ML estimates for known or invented materials:

We ran ML-r²SCAN on the (110) face of ZnV2O6 in C2/c and found that its ionization energy is 8.80 eV.
When Fd-3m YIr2(110) on a F-43m GaAs(100) substrate is calculated with ML-r2SCAN+rVV10 (remark: this method failed a lab check), the work of separation is 3.03 J/m².